Machine-learning estimates, not calculations

crystal  system  functional  binding energy (positive if they attract) (Mo_Al(+1) + S_O(0) → Mo_Al–S_O(+1)) [eV]
alpha-Al2O3  nearest-neighbor pair of substitutional S on the O sublattice and Mo at an Al site  ML-estimated HSE06  0.6